Al on the N site (AlN) in Al1 N1 (space group P6422) was studied in ML-r2SCAN+rVV10 with HSE06 band edges (remark: further charges may be stable), where its (+/0) thermodynamic transition level above the valence band edge equals 3.40 eV.
a-Mg0.46Si0.43Al0.08Ti0.03O1.5 was studied in ML-DFT-HSE06 (remark: a learned potential made the glass), where its estimated band gap (tail states included) equals 5.01 eV.
O16 Sb2 Ta5 (space group C2/m) was studied in ML-DFT-r2SCAN, where its bulk modulus B equals 157 GPa.
Sc4GeO8 (space group C2/m) was studied in ML-DFT-r2SCAN, where its mean linear CTE at room temperature equals 6.2 10⁻⁶/K.